Values estimated by a neural network for real and hypothetical materials (not first-principles results):

When Al₄ZnCu₃Ca₂ (P-4m2, tetragonal) is calculated with ML-r2SCAN, the lowest plasmon energy is 13.2 eV.
We ran ML-r²SCAN+rVV10 on Pt₃InY₄ (Cmmm, orthorhombic) and found that its lowest plasmon energy is 12.4 eV.
We ran ML-r2SCAN on SnRh₈Y₃ (R3m, rhombohedral) and found that its lowest plasmon energy is 10.7 eV.
When AlGa₃Ru₄ (P4/mmm, tetragonal) is calculated with ML-r2SCAN, the lowest plasmon energy is 8.4 eV.
When Pt₁₅Zn₁₃Ca₆ (P-1, triclinic) is calculated with ML-r2SCAN, the lowest plasmon energy is 11.6 eV.
We ran ML-r2SCAN on Ga₅Zr₆ (P-31m, trigonal) and found that its lowest plasmon energy is 16.1 eV.
We ran ML-r2SCAN on Sn₆Y₂Ca (P6/mmm, hexagonal) and found that its lowest plasmon energy is 13.3 eV.
We ran ML-r2SCAN on ScAgGa4 (Immm) and found that its lowest plasmon energy is 13.9 eV.
When SnRhCu₂ (Pmmn, orthorhombic) is calculated with ML-r2SCAN, the lowest plasmon energy is 15.2 eV.
When MnBAsO (Pmc21) is calculated with ML-r2SCAN, the lowest plasmon energy is 15.8 eV.
When Sn₄Ni₁₅Ru (Pmmm, orthorhombic) is calculated with ML-r2SCAN, the lowest plasmon energy is 16.1 eV.
When CaTi4Pd2 (P42/mnm) is calculated with ML-r2SCAN, the lowest plasmon energy is 11.2 eV.
When PtTi₃Ge₃ (Cmcm, orthorhombic) is calculated with ML-r2SCAN, the lowest plasmon energy is 18.4 eV.
We ran ML-r2SCAN on In₃CdSr₂ (P3m1, trigonal) and found that its lowest plasmon energy is 10.7 eV.
When Y₂Pd₃Sc (P3m1, trigonal) is calculated with ML-r2SCAN, the lowest plasmon energy is 11.0 eV.
When Al₅Ag₄La₂ (P1, triclinic) is calculated with ML-r2SCAN, the lowest plasmon energy is 12.2 eV.
When ZrMoSn (I4/mmm) is calculated with ML-r2SCAN, the lowest plasmon energy is 17.6 eV.
When Bi₂CuY₂ (C2/m, monoclinic) is calculated with ML-r2SCAN, the lowest plasmon energy is 14.0 eV.
We ran ML-r2SCAN on Al₁₃Zn₃ (Amm2, orthorhombic) and found that its lowest plasmon energy is 15.5 eV.
When CuY₆S₅ (C2/m, monoclinic) is calculated with ML-r2SCAN, the lowest plasmon energy is 15.4 eV.
We ran ML-r2SCAN on Ca6Cu3Ni3Ir2Rh9 (R-3m) and found that its lowest plasmon energy is 9.8 eV.
When Yb₆Au₃Y₂ (P-62m, hexagonal) is calculated with ML-r2SCAN, the lowest plasmon energy is 10.4 eV.
We ran ML-r2SCAN on DyNi2Zn (P4/mmm) and found that its lowest plasmon energy is 13.6 eV.
We ran ML-r2SCAN on Sn₃Rh₄Sc (I4/mmm, tetragonal) and found that its lowest plasmon energy is 15.6 eV.
We ran ML-r²SCAN+rVV10 on Zn₂PdSr₈ (C2/m, monoclinic) and found that its lowest plasmon energy is 7.4 eV.
When Ca2Al2In3PPd4 (P-1) is calculated with ML-r2SCAN, the lowest plasmon energy is 12.6 eV.
We ran ML-r2SCAN on TaNb2Cr (I4/mmm) and found that its lowest plasmon energy is 12.1 eV.
We ran ML-r2SCAN on Mo₅W₆V (Immm, orthorhombic) and found that its lowest plasmon energy is 11.9 eV.
We ran ML-r2SCAN on Li3NbBi (C2/m) and found that its lowest plasmon energy is 13.6 eV.
When RhMn₂Mg₃ (P4/mmm, tetragonal) is calculated with ML-r2SCAN, the lowest plasmon energy is 13.2 eV.
When Sn₃IrSr (I4mm, tetragonal) is calculated with ML-r2SCAN, the lowest plasmon energy is 13.2 eV.
We ran ML-r2SCAN on La2Pt4Zn3Ga (P-4m2) and found that its lowest plasmon energy is 12.4 eV.